Estimated by a model fitted to DFT

Task: estimate the ML-predicted HSE06 result for Ti substituting for B and Te at a site normally held by As on neighbouring sites in zinc-blende BAs (remark: shallow levels aren't counted).
Answer: position of the +2/+1 level above the VBM 0.34 eV

Task: estimate the estimated HSE result for Ga on Si's site next to interstitial vanadium (V, which isn't a vacancy) in zinc-blende SiGe (space group F-43m) (an ordered alloy) (remark: shallow levels aren't counted).
Answer: ε(+/0) − Ev 0.6 eV